Values estimated by a neural network for materials that may not exist.

Compound & Symmetry & Case & Method & Remark & Result \\
\hline
amorphous Ge17Li13Se24S46 & - & - & ML-r²SCAN+rVV10 & a learned potential made the glass & density 3.2 g/cm³ \\
Ga2AsP (110) covered by PtSb & - & - & ML-DFT (r2SCAN) & - & interface energy 0.6 J/m² \\
aluminum containing dissolved tin at 500 kelvin & - & - & ML-DFT (r2SCAN) & - & free energy of segregation to grain boundaries -0.7 eV \\
BaCrSnIrF10 & P21 & - & ML-HSE06, on the structure from r²SCAN & - & electronic permittivity 2.6 \\
H34C18N3ClO6 & P-1 & neutral vacancy on the O sublattice, O-rich & ML-DFT (r2SCAN) & - & defect formation energy 2.1 eV \\
AlCd4InAg2Te8 & P1 & vacancy on the Ag sublattice & ML-r²SCAN+rVV10 with HSE06 band edges & further charges may be stable & transition level above valence band (0/-1) 0.0 eV \\
Ba in Rh at 600 K & - & - & ML-DFT (r2SCAN) & - & free energy of segregation to grain boundaries -2.2 eV \\
K2HfSnS4 & Pm & - & ML-r²SCAN+rVV10 & - & energy of formation -1.4 eV per atom \\
Fm-3m Mg2Ge (110)/F-43m NbRuSb (110) heterojunction & - & - & ML-r²SCAN+rVV10 with HSE06 band edges & - & valence offset (film less substrate) 0.2 eV \\
Y3BeSbS7 & P6_3 & at 300 K & ML-DFT (r2SCAN) & - & isotopically pure lattice thermal conductivity 1.2 W/(m K) \\
LaSi2P6 & Cmc2_1 & - & ML-r²SCAN+D4 & - & mean lattice thermal conductivity with one isotope of each element at 300 K by the Boltzmann equation in r2SCAN 6 W/(m K) \\
Tl3MnSb2S6 & P-1 & In on Tl's site & ML-r²SCAN with HSE06 band edges & further charges may be stable & transition level above valence band (0/-1) 0.9 eV \\
amorphous gallium-germanium-arsenic-selenium (17 at.% Ga, 34 at.% Ge, 33 at.% As and 16 at.% Se) & - & - & ML-r²SCAN+rVV10 & a learned potential made the glass & density 5.1 g/cm³ \\
Ca2BiAu3F16(001) surface & I4_1/acd & from the bulk band edges & ML-hybrid DFT (HSE06) & - & ionization potential 10.1 eV \\
K2TlScCl6 & R3 & - & ML-hybrid DFT (HSE06) & - & predicted band gap 4.7 eV \\
CsGaO2 & C2/c & (110) surface & ML-DFT (r2SCAN) & - & surface energy 0.3 J/m² \\
BaMg5Zn6(CN2)12 & C222 & - & ML-HSEsol & - & energy of formation -0.4 eV per atom \\
Hg0.625Mg0.375S/Zn0.6875Mg0.3125Se on Zn0.25Cd0.75Se(001) & - & - & ML-HSE06 + spin-orbit coupling & this method failed a lab check & electron barrier from the first layer into the second 1.1 eV \\
Rb2ReOCl5 & I4mm & interstitial H & ML-r²SCAN with HSE06 band edges & further charges may be stable & transition level above valence band (+1/0) 1.4 eV \\
MnTi3Cl8 & P-3m1 & - & ML-r²SCAN+rVV10 & - & hole mass 13 m_e \\
ZnS0.6875Te0.3125/ZnSe on GaAs(110) & - & - & ML-HSE06 + spin-orbit coupling & this method failed a lab check & hole barrier from the first layer into the second 0.4 eV \\
Y2AsS & I4_1/amd & - & ML-DFT (r2SCAN) & - & shear modulus 59 GPa \\
C2H6F3NOSi & P2_1/c & - & ML-r²SCAN+U+rVV10 and HSE06 & - & static permittivity 3.7 \\
amorphous P11.3Hf8.1Ta6.8Mg6.1O67.6 & - & - & ML-r²SCAN+rVV10 & a learned potential made the glass & density 5.4 g/cm³ \\
beta-BiNbO4(01-1) surface & - & - & an ML model of the study of adsorption in HSE06 (starting from r²SCAN's structures) & - & adsorption energy of OH by HSE06 1.8 eV \\
LiN3O4·2H2O & C2/c & - & ML-r²SCAN+rVV10 & - & hole mass 14 m_e \\
Ru4Pd5 & I4/mmm & - & ML-DFT (r2SCAN) & - & resistivity at 300 K 21 μΩ cm \\
Fe5O8 & C2/m & neutral O vacancy, O-rich & ML-DFT (r2SCAN) & - & defect formation energy 2.3 eV \\
CaMg7O8(11-20) surface & P3m1 & - & ML-DFT (r2SCAN) & - & ionization potential 4.9 eV \\
amorphous germanium-silicon-sulfur (8 at.% Ge, 10 at.% Si and 82 at.% S) & - & - & ML-r²SCAN with HSE06's shift & a learned potential made the glass; this method failed a lab check & predicted Tauc gap 2.5 eV \\
AsP2 & C2 & (001) surface & ML-r²SCAN+rVV10 & - & ionization potential 5.3 eV \\
interface of In0.1875Al0.6875Ga0.125N with AlGaN (37.5% Al), (0001) orientation, at the in-plane lattice constant of GaN & - & - & ML-HSE06 + spin-orbit coupling & this method failed a lab check & hole barrier from the first layer into the second 0.0 eV \\